Neural-network predictions for possibly hypothetical materials

## Y₂NICl₂ in C2/m
ML-HSE06 results
predicted band gap E_g: 2.88 eV

## Hf3Mg4Si2Hg3O17 in Iba2
ML-GW (G0W0@HSE06) results
predicted band gap E_g: 4.02 eV

## Rh2ZrS5 in P-3m1
ML-HSE06 results
predicted band gap E_g: 1.04 eV

## LaCo4Lu3O12 in Im-3
ML-HSE06 results
predicted band gap E_g: 3.34 eV

## RbCr2AgSe4 in P-4m2
ML-HSE06+D3 results
predicted band gap E_g: 0.96 eV

## C₁₉H₁₈N₂ in P1̄
ML-HSE06 results
predicted band gap E_g: 3.44 eV

## BaIr₂As₂ in I4/mmm
ML-HSE06 results
predicted band gap E_g: 0.00 eV

## Yb₄Ni₄ClF in P6₃/mmc
ML-HSE06 results
predicted band gap E_g: 0.00 eV

## Rb₂KLuF₆ in Fm3̄m
ML-DD-r²SCANH with spin-orbit coupling results
predicted band gap E_g: 11.01 eV

## RbTmPdSe₄ in P1̄
ML-HSE06 results
remark: 4f levels left out
predicted band gap E_g: 1.07 eV

## Rb₂BaAu₄ in I4̄2d
ML-HSE06 results
predicted band gap E_g: 0.74 eV

## Nd₁₆HfO₁₉(SO₃)₇ in P1
ML-HSE06 results
remark: 4f levels left out
predicted band gap E_g: 4.81 eV

## Na₂TiI₆ in R3̄
ML-HSE06+D3 results
predicted band gap E_g: 1.77 eV

## NdOs₃Br₇F₈ in Aem2
ML-HSE06 results
remark: 4f levels left out
predicted band gap E_g: 1.59 eV

## Be₄Si₂Se₃SBr₈ in P4₂/mnm
ML-HSE06 results
predicted band gap E_g: 3.79 eV

## Rb₇NaGe₈ in Pa3̄
ML-HSE06 results
predicted band gap E_g: 1.97 eV

## PaS2I in Cmcm
ML-HSE06 results
predicted band gap E_g: 1.38 eV

## K₄BN₂Cl in Pmm2
ML-GW (G0W0@r²SCAN) results
predicted band gap E_g: 3.20 eV

## K₂NaTlPdCl₈ in Imm2
ML-DD-RSH-CAM with spin-orbit coupling results
predicted band gap E_g: 4.40 eV

## LuSc₃O₆ in R3̄m
ML-HSE06 results
predicted band gap E_g: 5.09 eV

## La₃In₅O₈I₄Cl₄ in Cmm2
ML-DD-RSH-CAM with spin-orbit coupling results
predicted band gap E_g: 3.39 eV

## CrO(TeO₄) in Pnma
ML-HSE06 results
predicted band gap E_g: 2.81 eV

## Y₄GeTeS₂ in P3̄m1
ML-HSE06 results
predicted band gap E_g: 0.00 eV

## RbLiAlF₅ in C2/c
ML-DD-r²SCANH with spin-orbit coupling results
predicted band gap E_g: 11.26 eV

## ZnNF in P3̄m1
ML-HSE06 results
predicted band gap E_g: 2.57 eV

## MgIn₂SiN₄ in Pmn2₁
ML-G0W0 with spin-orbit coupling results
predicted band gap E_g: 2.87 eV

## RuVTe₃ in P2₁/m
ML-HSE06 results
predicted band gap E_g: 0.00 eV

## Sc₂S₃ in Pnma
ML-HSE06+D3 results
predicted band gap E_g: 1.45 eV

## Li8B12O25 in Cm
ML-HSE06 results
predicted band gap E_g: 5.33 eV

## Cs₇SbTe₂ in P2₁/m
ML-HSE06 results
predicted band gap E_g: 1.04 eV

## KGa₃Te₈Cl₁₂ in R32
ML-HSE06 results
predicted band gap E_g: 2.09 eV

## Cd₂₁Ga₅As₁₈P in I4₁/acd
ML-HSE06 results
predicted band gap E_g: 0.32 eV